rhombohedral SnZnO2 (space group R-3m, #166) was studied in ML-r2SCAN meta-GGA, where its static dielectric constant equals 47.1.

Within ML-r2SCAN and r2SCAN+rVV10, tetragonal GaUBr6 (space group I4/m, #87) is found to have a static dielectric constant of 12.4.

Within ML-r2SCAN meta-GGA, tetragonal Y4AlGa3Te4O24 (space group I-4, #82) is found to have a static dielectric constant of 14.0.

orthorhombic Ba2SnS4 (space group Pna2_1, #33) was studied in ML-r2SCAN and r2SCAN+rVV10, where its static dielectric constant equals 12.8.

Within ML-HSE06 hybrid DFT, aluminate sodalite Ca4Al6WO16 (space group I-43m, #217) is found to have a static dielectric constant of 7.0.

Ba3Lu2Mg2PtO10 (space group C2/c) was studied in ML-r2SCAN and HSE06, where its static dielectric constant equals 16.0.

orthorhombic SrScInO4 (space group Pmc2_1, #26) was studied in ML-r2SCAN meta-GGA, where its static dielectric constant equals 17.1.

Ba3CaBi2O9 (space group Ibam) was studied in ML-PBEsol+U, where its static dielectric constant equals 25.2.